Compound	Functional	Remark	Ideal work of separation [J/m^2]
MgGeN2(010) (Pna21)/HfO2(010) (Pbca) stack	ML-r²SCAN+rVV10	this method failed a lab check	3.5